Properties predicted by machine learning for real and hypothetical materials (not simulated directly):

formula & theory & remark & result \\
\hline
interface of LaGa$_{0.75}$Sc$_{0.25}$O$_{3}$ with Ba$_{0.5}$Pb$_{0.5}$SnO$_{3}$ (substrate: Ca$_{0.5}$Pb$_{0.5}$SnO$_{3}$(001)) & an ML model of a dielectric-dependent hybrid + SOC & this method failed a lab check & electron barrier from LaGa$_{0.75}$Sc$_{0.25}$O$_{3}$ into Ba$_{0.5}$Pb$_{0.5}$SnO$_{3}$ -3.15 eV \\
SrGeO3/Ba0.5Sr0.5TiO3 on CaZr0.5Ge0.5O3(001) & an ML model of a dielectric-dependent hybrid + SOC & this method failed a lab check & electron barrier from SrGeO$_{3}$ into Ba$_{0.5}$Sr$_{0.5}$TiO$_{3}$ 1.12 eV \\
interface of Sr$_{0.5}$Pb$_{0.5}$GeO$_{3}$ with PbSnO$_{3}$ (substrate: BaTiO$_{3}$(001)) & an ML model of a dielectric-dependent hybrid + SOC & this method failed a lab check & electron barrier from Sr$_{0.5}$Pb$_{0.5}$GeO$_{3}$ into PbSnO$_{3}$ 1.63 eV \\
interface of β-(In$_{0.125}$Ga$_{0.875}$)$_{2}$O$_{3}$ with β-(In$_{0.25}$Ga$_{0.75}$)$_{2}$O$_{3}$ (substrate: β-Al$_{1.5}$In$_{0.5}$O$_{3}$(001)) & an ML model of a dielectric-dependent hybrid + SOC & this method failed a lab check & electron barrier from β-In$_{0.25}$Ga$_{1.75}$O$_{3}$ into β-In$_{0.5}$Ga$_{1.5}$O$_{3}$ -0.17 eV \\
interface of β-(Al$_{0.75}$Ga$_{0.25}$)$_{2}$O$_{3}$ with β-AlGaO$_{3}$ (substrate: β-Al$_{0.5}$Ga$_{1.5}$O$_{3}$($\bar{2}$01)) & an ML model of a dielectric-dependent hybrid + SOC & this method failed a lab check & electron barrier from β-Al$_{1.5}$Ga$_{0.5}$O$_{3}$ into β-AlGaO$_{3}$ -0.39 eV \\
interface of PbTi$_{0.25}$Ge$_{0.75}$O$_{3}$ with Sr$_{0.5}$Pb$_{0.5}$SnO$_{3}$ (substrate: LSAT(001)) & an ML model of a dielectric-dependent hybrid + SOC & this method failed a lab check & electron barrier from PbTi$_{0.25}$Ge$_{0.75}$O$_{3}$ into Sr$_{0.5}$Pb$_{0.5}$SnO$_{3}$ 0.37 eV \\
interface of Sr$_{0.5}$Ca$_{0.5}$ZrO$_{3}$ with KTa$_{0.5}$Nb$_{0.5}$O$_{3}$ (substrate: YScO$_{3}$(001)) & an ML model of a dielectric-dependent hybrid + SOC & this method failed a lab check & electron barrier from Sr$_{0.5}$Ca$_{0.5}$ZrO$_{3}$ into KTa$_{0.5}$Nb$_{0.5}$O$_{3}$ -2.35 eV \\
interface of SrSn$_{0.5}$Ti$_{0.5}$O$_{3}$ with LaAl$_{0.5}$Sc$_{0.5}$O$_{3}$ (substrate: K$_{0.5}$Ag$_{0.5}$TaO$_{3}$(001)) & an ML model of a dielectric-dependent hybrid + SOC & this method failed a lab check & electron barrier from SrSn$_{0.5}$Ti$_{0.5}$O$_{3}$ into LaAl$_{0.5}$Sc$_{0.5}$O$_{3}$ 1.34 eV \\
interface of LaGaO$_{3}$ with AgTaO$_{3}$ (substrate: KTaO$_{3}$(001)) & an ML model of a dielectric-dependent hybrid + SOC & this method failed a lab check & electron barrier from LaGaO$_{3}$ into AgTaO$_{3}$ -1.64 eV \\
Sr0.5Pb0.5Zr0.75Hf0.25O3/YScO3 on LaAl0.25Sc0.75O3(001) & an ML model of a dielectric-dependent hybrid + SOC & this method failed a lab check & electron barrier from Sr$_{0.5}$Pb$_{0.5}$Zr$_{0.75}$Hf$_{0.25}$O$_{3}$ into YScO$_{3}$ 1.89 eV \\
interface of La$_{0.5}$Bi$_{0.5}$Al$_{0.75}$Sc$_{0.25}$O$_{3}$ with BiGaO$_{3}$ (substrate: KNbO$_{3}$(001)) & an ML model of a dielectric-dependent hybrid + SOC & this method failed a lab check & electron barrier from La$_{0.5}$Bi$_{0.5}$Al$_{0.75}$Sc$_{0.25}$O$_{3}$ into BiGaO$_{3}$ -0.44 eV \\
interface of β-(Al$_{0.75}$Ga$_{0.25}$)$_{2}$O$_{3}$ with β-Al$_{1.25}$In$_{0.25}$Ga$_{0.5}$O$_{3}$ (substrate: β-AlGaO$_{3}$($\bar{2}$01)) & an ML model of a dielectric-dependent hybrid + SOC & this method failed a lab check & electron barrier from β-Al$_{1.5}$Ga$_{0.5}$O$_{3}$ into β-Al$_{1.25}$In$_{0.25}$Ga$_{0.5}$O$_{3}$ -0.52 eV \\
interface of AgSbO$_{3}$ with Ca$_{0.5}$Pb$_{0.5}$Sn$_{0.5}$Ti$_{0.5}$O$_{3}$ (substrate: AgSbO$_{3}$(001)) & an ML model of a dielectric-dependent hybrid + SOC & this method failed a lab check & electron barrier from AgSbO$_{3}$ into Ca$_{0.5}$Pb$_{0.5}$Sn$_{0.5}$Ti$_{0.5}$O$_{3}$ 2.87 eV \\
AgNbO3/CaZrO3 on NaNbO3(001) & an ML model of a dielectric-dependent hybrid + SOC & this method failed a lab check & electron barrier from AgNbO$_{3}$ into CaZrO$_{3}$ 2.78 eV \\
interface of Ba$_{0.5}$Sr$_{0.5}$Zr$_{0.5}$Hf$_{0.5}$O$_{3}$ with BaZr$_{0.75}$Ti$_{0.25}$O$_{3}$ (substrate: SrZrO$_{3}$(001)) & an ML model of a dielectric-dependent hybrid + SOC & this method failed a lab check & electron barrier from Ba$_{0.5}$Sr$_{0.5}$Zr$_{0.5}$Hf$_{0.5}$O$_{3}$ into BaZr$_{0.75}$Ti$_{0.25}$O$_{3}$ -1.27 eV \\
interface of PbZr$_{0.5}$Hf$_{0.5}$O$_{3}$ with PbZrO$_{3}$ (substrate: PbZr$_{0.5}$Ti$_{0.5}$O$_{3}$(001)) & an ML model of a dielectric-dependent hybrid + SOC & this method failed a lab check & electron barrier from PbZr$_{0.5}$Hf$_{0.5}$O$_{3}$ into PbZrO$_{3}$ 0.13 eV \\